Surrogate-model predictions for real and hypothetical materials.

According to ML-r2SCAN+rVV10, a dilute Cr impurity in carbon (space group P6_3/mmc, hexagonal) has a heat of solution from its element of 5.0 eV.
At the ML-r2SCAN level, a dilute Sn impurity in bct indium metal shows a heat of solution from its element of 0.4 eV.
According to ML-r2SCAN, a dilute Sb solute in Ti (space group P6/mmm) has a heat of solution from its element of -1.3 eV.
According to ML-r2SCAN, a dilute Ir impurity in hafnium metal (space group P6_3/mmc, hexagonal) has a heat of solution from its element of -0.4 eV.